# Learned estimates of DFT results for known or invented materials (not simulated directly)

Crystal, Symmetry, Functional, Formation energy [eV/atom]
Mg₆InSn, Amm2, ML-r²SCAN, -0.07